Crystal  Space group  Functional  Result
Al2 Cd1 Se6 Zn2  R3  ML-HSE06  electronic permittivity 5.62
Al4 O8 Te1  C2/m  ML-HSE06  electronic permittivity 3.42
Ca2 Cl2 Te1  C2/m  ML-HSEsol  electronic permittivity 3.76
Ba2 Mn1 O6 Ti1  R-3m  ML-HSE06, on the structure from r2SCAN  electronic permittivity in HSE06 5.27
As2 Ca1 Nb2 O11  C2/c  ML-HSE06  electronic permittivity 3.71
ordered Mg0.5Zn0.5Te0.5Se0.5  R3m  ML-r2SCAN  electronic permittivity by r2SCAN 5.81
SnSiAs2  P2/m  ML-r2SCAN  electronic permittivity 8.6
Cu2 F8 Mg1  P21/c  ML-r2SCAN  electronic permittivity 2.88
La2HfO5  C2/c  ML-r2SCAN  electronic permittivity 4.35
Al2 Cl1 O4 Tb1  P4/mmm  ML-r2SCAN  electronic permittivity 3.43
Br2 Cl1 Mg1 Na1  Pnma  ML-r2SCAN  electronic permittivity 3.05
lanthanum orthoantimonate  Cmmm  ML-HSE06  electronic permittivity 3.82
Ga2 Ni1 O6 Ti1  C2/c  ML-r2SCAN+U and HSE06  electronic permittivity 4.25
F1 S2 V1  P63/m  ML-r2SCAN  electronic permittivity by r2SCAN 7.99
Al1 Li1 N16 Si7 W4  R3m  ML-HSE06  electronic permittivity 5.85
F5 Fr4 H5 Ni2  P21/c  ML-HSE06  electronic permittivity 2.72
BaYO2(O2)  Cm  ML-HSE06  electronic permittivity 3.41
As4 At2 Cl4 F7 O1 Rb3  P1  ML-HSE06  electronic permittivity 2.76
PtSi8C9  P63cm  ML-r2SCAN  electronic permittivity by r2SCAN 8.00
potassium calcium trichloride  Cmcm  ML-HSE06  electronic permittivity 2.54
Hf1 Ni1 O3  Pbam  ML-r2SCAN  electronic permittivity by r2SCAN 4.89
Bi2 Cs4 Mg1 P2 Se13  P1  ML-HSE06  electronic permittivity 5.37
Ba7 Mg1 Nd2 O7 Te4  I4/mcm  ML-HSE06  electronic permittivity 4.97
Be1 Mg3 S4  R3m  ML-r2SCAN  electronic permittivity by r2SCAN 4.04